V2SiO5 (I41/amd) by ML-r2SCAN+U, with HSE06's ε∞ → low-frequency dielectric constant 9.7
LaAl<sub>0.5</sub>Y<sub>0.5</sub>O<sub>3</sub>–LaAl<sub>0.25</sub>Sc<sub>0.75</sub>O<sub>3</sub> heterointerface on KTaO<sub>3</sub>(001) by an ML model of a dielectric-dependent hybrid + SOC (remark: this method failed a lab check) → E<sub>v</sub>(LaAl<sub>0.5</sub>Y<sub>0.5</sub>O<sub>3</sub>) - E<sub>v</sub>(LaAl<sub>0.25</sub>Sc<sub>0.75</sub>O<sub>3</sub>) -0.11 eV
amorphous Ca48Hf45La7 oxide by ML-r2SCAN+rVV10 (remark: a learned potential made the glass) → formation energy E<sub>f</sub> -3.52 eV/atom
Li<sub>2</sub>ZnZrO<sub>4</sub> (I-4m2, No. 119) by ML-HSE → high-frequency dielectric constant 3.96